Machine-learning estimates, not calculations

| Compound | Space group | Case | Functional | Result |
|---|---|---|---|---|
| baddeleyite (ZrO2) | - | defect pair of a missing zirconium atom and lanthanum incorporated on the zirconium sublattice (VZr–LaZr) | ML-HSE | complex binding energy (positive = bound) for neutral pair from neutral constituents 1.32 eV |
| HfO2 | Pca21 | Re migration by the interstitial mechanism, polar orthorhombic, charge 0 | ML-predicted r²SCAN | migration barrier 2.23 eV |
| wurtzite GaN | - | defect pair of a lithium interstitial and a missing nitrogen atom (Li_i–v_N) | surrogate HSE | complex binding energy (positive = bound) for neutral pair from neutral constituents 1.3 eV |
| zincblende GaAs | F-43m | defect pair of a missing arsenic atom and iron incorporated on the gallium sublattice (VAs–FeGa) | ML-estimated HSE | complex binding energy (positive = bound) for Fe_Ga⁻ + v_As⁻ ⇌ (Fe_Ga-v_As)²⁻ 0.46 eV |
| θ-Al2O3 | C2/m | silver diffusing interstitially, +2 charge state | estimated r²SCAN | migration barrier 0.53 eV |
| diamond-cubic Ge | Fd-3m | defect pair of an oxygen interstitial and a chromium interstitial (O_i–Cr_i) | estimated HSE | complex binding energy (positive = bound) for Cr_i⁺ + O_i⁰ ⇌ (Cr_i-O_i)⁺ 0.55 eV |
| 2H-MoS2 | - | defect pair of yttrium incorporated on the molybdenum sublattice and tungsten incorporated on the molybdenum sublattice (YMo–WMo) | ML-HSE | complex binding energy (positive = bound) for Fermi level at the valence band maximum -0.04 eV |
| tetragonal HfSiO4 | I41/amd | defect pair of nitrogen incorporated on the oxygen sublattice and magnesium incorporated on the hafnium sublattice (NO–MgHf) | estimated HSE | complex binding energy (positive = bound) for Mg_Hf²⁻ + N_O⁺ ⇌ (Mg_Hf-N_O)⁻ 1.32 eV |